| Formula | Symmetry | Theory | Result |
|---|---|---|---|
| ordered K$_{1.75}$Li$_{0.25}$Ge$_{3}$ | P$\bar{3}$c1 | ML-DFT (r2SCAN) | m$_{dh}$* 3.33 m₀ |
| PdPt$_{4}$ | P4$_{2}$/m | ML-DFT (r2SCAN) | volume-normalized absorption cross section of a small nanosphere in water (700–1350 nm) 1.98 μm²/μm³ |